Machine-learning estimates, not calculations

We ran surrogate r2SCAN+rVV10 on a Ni3P(100) (I-4)/VH2(110) (Fm-3m) junction and found that its work of separation is 3.2 J/m².